# Values estimated by a neural network for known or invented materials (not calculations)

formula, space group, theory, result
MgSc8ZnCo4Rh2, R-3m, ML-DFT (r2SCAN), rms Fermi velocity 3.11 ×10⁵ m/s
tetragonal Ba8P5H, I-4, ML-r2SCAN+rVV10, hole density of states mass 2.94 m_e
trigonal Co3AlTi2, P-3m1, ML-DFT (r2SCAN), reflectance (650 nm) 49.8 %
monoclinic PuScCs2O4, P2/m, ML-r2SCAN+rVV10 shifted to the HSE06 gap, onset of direct absorption at 1 per μm 1.93 eV
monoclinic Ni2Na3TeO6, C2/m, ML-r2SCAN+U shifted to the HSE06 gap, onset of direct absorption at 1 per μm 3.44 eV
AlGa3F12, Pc, ML-DFT (r2SCAN), longitudinal sound speed 5.51 km/s
tetragonal Zn4AgFe4, I4/mmm, ML-DFT (r2SCAN), lowest plasmon 13.5 eV
tetragonal AgYS4, P4/nbm, ML-DFT (r2SCAN), r2SCAN gap without the coupling 1.04 eV
Zr3Fe2Pd, P4/mmm, ML-DFT (r2SCAN), least unscreened plasma energy over polarisations 3.46 eV
monoclinic RhTaSr2O6, C2/m, ML-DFT (r2SCAN), elastic constant (C33) 310 GPa
orthorhombic AlZn3Sb3, Pnma, ML-hybrid DFT (HSE06), estimated band gap with spin-orbit coupling 0.24 eV
SrTiO3, P21/m, ML-DFT (r2SCAN), highest longitudinal phonon frequency at gamma 903 cm-1